Surrogate-model predictions

zinc-blende GaP, Au on interstitial sites [+1]
functional: ML-predicted HSE06
energy barrier for diffusion (excluding formation): 0.54 eV

fluorite CeO2, first-neighbour pair formed by a single Cu interstitial and Zn at a site normally held by Ce
functional: ML-predicted HSE06
remark: shallow levels aren't counted
+2/+1 charge-state transition energy above the VBM: 0.62 eV

orthorhombic Si2N2O, Ba_Si substitutional defect adjacent to Ti at a site normally held by Si
functional: ML-estimated HSE06
remark: shallow levels aren't counted
-2/-3 level, VBM-referenced: 5.79 eV

wurtzite GaN (P63mc), Ga interstitial with Nb occupying one Ga site as its nearest neighbour
functional: surrogate HSE06
binding energy (positive if they attract) (Fermi level at the conduction band's bottom): 1.57 eV

In0.5Ga0.5As, with In and Ga in alternate (001) planes (the real alloy is mostly random), Si_In-Zn_In complex
functional: ML-predicted HSE06
Fermi-level-dependent binding energy at mid-gap: 0.25 eV

bulk hexagonal BN, nearest-neighbor pair of a Si atom occupying a B site and Fe on the B site
functional: ML-predicted HSE06
remark: shallow levels aren't counted
transition level above valence band (+1/0): 2.16 eV

ZnTe (F-43m), interstitial silicon diffusion, zinc-blende, charge +2
functional: ML-estimated r2SCAN
long-range migration barrier: 0.7 eV

wurtzite ZnO, nearest-neighbour configuration of the Co_i defect and Cl at a site normally held by O
functional: ML-predicted HSE06
binding energy with pair and constituents neutral: -0.64 eV